Surrogate-model predictions

* C2/m CoGe(110) on top of P63/mmc NiAs(10-11): surrogate r2SCAN+rVV10 work of separation 2.97 J/m²
* Fm-3m ScSb(100) on F-43m GaN(100): surrogate r2SCAN+rVV10 (remark: this method failed a lab check: work of separation) work of separation 2.39 J/m²
* Pm-3m PrCd(100) on top of Pm-3m FeRh(110): surrogate r2SCAN+rVV10 work of separation 2.8 J/m²
* P-6m2 NbN(10-11) on top of P63/mmc Ru(10-11): surrogate r2SCAN+rVV10 work of separation 4.6 J/m²
* P42/mnm TaO2(100) on I4/mmm MoSi2(001): surrogate r2SCAN+rVV10 work of separation 1.47 J/m²
* Fm-3m Pd(111) on top of Fm-3m GeTe(111): surrogate r2SCAN+rVV10 (remark: this method failed a lab check: work of separation) work of separation 2.12 J/m²
* P6/mmm SrPd5(0001) on top of P42/mnm RuO2(101): surrogate r2SCAN+rVV10 work of separation 2.2 J/m²
* P6/mmm NbAu2(11-20) on top of R-3m AgScO2(0001): surrogate r2SCAN+rVV10 (remark: this method failed a lab check: work of separation) work of separation 2.2 J/m²